ML-r2SCAN+rVV10 with HSE06 band edges predicts that monolayer SnSe2 on Hf(0001) (remark: this method failed a lab check) has an electron Schottky barrier of 0.60 eV.

ML-r2SCAN+rVV10 predicts that 1L-PdS2 in contact with Ir (111) has an unrelaxed work of separation W_sep of 1.95 J m-2.

ML-r2SCAN+rVV10 with HSE06 band edges predicts that a Sn substitutional on In in Na3Tm2InSe6 (#12) (defect formation energy minimized over growth conditions) (remark: further charges may be stable) has an E_form (EF at midgap) of 0.10 eV.

ML-r2SCAN+rVV10 gives arsenic-tellurium-selenium glass (17 at.% As, 51 at.% Te and 32 at.% Se) (remark: a learned potential made the glass) an E of 17.2 GPa.

ML-r2SCAN+rVV10 gives MnS2 (manganese disulphide) (#186) (temperature: 300 K) a κ_lat without phonon-isotope scattering of 40 W/m-K.

ML-HSE06+SOC gives the Al0.375In0.625As–GaP0.0625As0.9375 heterointerface on GaAs(001) (remark: this method failed a lab check) a valence band offset (In0.625Al0.375As relative to GaAs0.9375P0.0625) of 0.05 eV.

ML-r2SCAN+rVV10 gives SiC:H glass (35 at.% Si, 58 at.% C and 7 at.% H, ρ = 2.672 g/cm³) (remark: a learned potential made the glass) an E of 260 GPa.

ML-DFT (PBEsol) predicts that PdMnC2 (#166) has a shear modulus of elasticity of 93 GPa.

ML-r2SCAN+rVV10 predicts that Ag3BiTe4 (#10) has a predicted VBM–CBM gap of 0.00 eV.

ML-DFT (r2SCAN) predicts that the (010) facet of Tb2Cu(SO4)2(TeO3)2 (#2) has a specific surface energy of 0.46 J m-2.

ML-DFT (r2SCAN) gives AlV2W3Mo6 (Cmmm) a predicted VBM–CBM gap of 0.00 eV.

ML-RPBE predicts that the (121) facet of TiAu4 (#87) has a H adsorption energy (RPBE) of 0.09 eV.

ML-hybrid DFT (HSE06) predicts that the (001) surface of BaCaCu4O8 (Cmmm) (from the bulk band edges) has an ionization potential of 5.24 eV.

ML-r2SCAN+rVV10 gives Na6Ge2Se7 (#15) (remark: without LO-TO splitting) a highest-frequency Γ mode without LO–TO splitting of 308 1/cm.

ML-hybrid DFT (HSE06) gives Np2InNi2BO12 (P-31c) a predicted VBM–CBM gap of 2.23 eV.

ML-r2SCAN+rVV10 predicts that zirconium-arsenic-selenium-sulfur glass (44 at.% Zr, 14 at.% As, 23 at.% Se and 19 at.% S) (remark: a learned potential made the glass) has an E of 79 GPa.

ML-r2SCANh predicts that PbCu16Mg8Si7Ce16S16 (#3) has a predicted VBM–CBM gap of 0.35 eV.

ML-r2SCAN with HSE06 band edges gives Cr on Si's site in Mg3Al2Si3O12 (Ia-3d) (remark: further charges may be stable) a (0/+) charge transition level above the VBM of 2.28 eV.

ML-r2SCAN+U gives the (11-1) facet of PbMoO4 (lead molybdenum oxide) (#12) (from the bulk band edges) an ionization potential of 6.07 eV.

an ML model of the study of adsorption in HSE06+D4 (starting from r2SCAN+rVV10's structures) gives the (111) facet of Ni3Ag (#221) a CO adsorption energy (HSE06+D4) of -2.08 eV.

ML-DFT (r2SCAN) gives the (100) facet of Co2Ag6Al (#136) a vacuum work function of 4.34 eV.

ML-r2SCAN+rVV10 predicts that Cr5Sb5Se6S9 (#220) has an electron effective mass m* of 1.80 m_0.

ML-DFT (r2SCAN) gives BaSn6O13 (#2) (remark: without LO-TO splitting) a highest-frequency Γ mode without LO–TO splitting of 754 1/cm.

ML-DFT (r2SCAN) gives the (401) facet of Sr2Ca3ZnP4 (#12) a specific surface energy of 0.68 J m-2.

ML-DFT (r2SCAN) gives the (010) facet of TeS2 (tellurium disulfide) (#58) an ionization potential of 5.65 eV.

ML-DFT (r2SCAN) predicts that largely disordered AuTi on amorphous Al2O3 with 7 O/nm² between them (remark: a learned potential made the glass) has an unrelaxed work of separation of 2.96 J m-2.

ML-r2SCAN+rVV10 predicts that Tl2CuVSe4 (#20) has a compression modulus of 27.0 GPa.

ML-r2SCAN+rVV10 gives BaPd2 (Fd-3m) a formation energy from the elements of -0.60 eV per atom.

ML-DFT (r2SCAN) gives BaSr2Zn2 (#15) a shear modulus of elasticity of 7.9 GPa.

ML-r2SCAN+rVV10 predicts that the (101) facet of Sr4Sb2O (#139) (from the bulk band edges) has an ionization potential of 2.55 eV.

ML-DFT (r2SCAN) predicts that the (110) facet of HfTiIrO6 (#58) has a vacuum work function of 6.07 eV.

ML-RPBE predicts that the (102) facet of Sr5Zn3 (#123) has an O adsorption energy (RPBE) of -2.21 eV.